Estimates only: a machine-learned model predicted what each named method would give, and no value below is a calculation or measurement. Some random noise has been added.

For reference, the ML-HSE06 pair binding strength (energy by which the neutral pair lies below its separate neutral constituents) for MgO (Fm-3m) containing the Mn_Mg substitutional defect and a single Mn atom replacing Mg as nearest neighbours is about 1.8 eV.
For the first-neighbour pair formed by a single Ti interstitial and an interstitial Ta atom in bulk 2H-WSe2, the pairing energy (isolated neutral defects minus neutral pair, positive if bound) at the ML-HSE06 level of theory is about 3.4 eV.
For a system consisting of the H interstitial sitting between the PdGe film and the Si(111) surface (remark: an idealized interface), the ML-r2SCAN interface segregation energy (referenced to the dopant inside the semiconductor, negative if the best interface site attracts it) is -1.2 eV.
At the ML-r2SCAN level, the film-substrate work of separation (including relaxation, with the impurity remaining on the surface where it is more stable) for the Pb(111)/rhombohedral trifluoride-type AlF3(01-12) interface after the addition of P at a coverage of 1.11 ML (remark: not checked against measurements) is 0.2 J/m².
ML-r2SCAN puts the bulk-to-interface segregation energy for substitutional In at the boundary between SiGe(110) and a film of Hf5Si3 (remark: an idealized interface) at -1.0 eV.
The ML-r2SCAN number for the bulk-to-interface segregation energy of interstitial Fe located at the Si(111)/NiGe (MnP type) boundary (remark: an idealized interface) is -2.4 eV.
